## Na₂Li₂Al₃Si₃ClO₁₂ (P-43n)
ML-HSE06 results
estimated bandgap: 6.50 eV

## Be₃Al₁₀TiO₂₀ (C2/m)
ML-HSE06 results
estimated bandgap: 4.44 eV

## KAuSrNb₆Cl₁₈ (R3)
ML-HSE06 results
estimated bandgap: 1.61 eV

## KZn2Cl5 (P21/m)
ML-HSE06 results
estimated bandgap: 5.63 eV

## K2CN4O5 (P21/c)
ML-HSE06 results
estimated bandgap: 4.13 eV

## CsSb₂Se₄ (P-1)
ML-HSE06 results
estimated bandgap: 1.56 eV

## Nd₂InO₇ (C2/c)
ML-HSE06 results
remark: 4f levels left out
estimated bandgap: 2.57 eV

## Sr₃Nd₂UAs₆ (C2/m)
ML-HSE06 results
remark: 4f levels left out
estimated bandgap: 1.10 eV

## LaSnI₄Cl (Pnma)
ML-HSE06 results
estimated bandgap: 3.06 eV

## Ca₃As₂P (P-62m)
ML-HSE06 results
estimated bandgap: 0.55 eV

## In₂GaH₃S₂O₄ (C2/m)
ML-HSE06 results
estimated bandgap: 2.78 eV

## H₂₀C₁₉N₃O₈ (I4₁/amd)
ML-HSE06 results
estimated bandgap: 2.28 eV

## OsPtZn (P3₁12)
ML-HSEsol results
estimated bandgap: 0.00 eV

## ZnIn2Te3S (P1)
ML-HSE06 results
estimated bandgap: 1.67 eV

## Ac₂TeNF (P3m1)
ML-HSE06 results
estimated bandgap: 2.28 eV

## Cr15O20Br6 (Fm-3m)
ML-HSE06 results
estimated bandgap: 2.45 eV